Q: What does ML-r2SCANh give for orthorhombic AcLaY2As2P2 (Iba2, no. 45)?
A: The high-frequency dielectric constant is 12.2.